Estimates for ideal, clean interfaces

ML-r2SCAN+rVV10 predicts that tungsten ditelluride (001) on lanthanum dihydride (110) has a work per unit area to separate the interface into two free surfaces of 1 J m-2.
ML-r2SCAN+rVV10 predicts that F-43m CuCl(100) on Cm AlGa3N4(010) [wurtzite (11-20)] has a work per unit area to separate the interface into two free surfaces of 1.3 J m-2.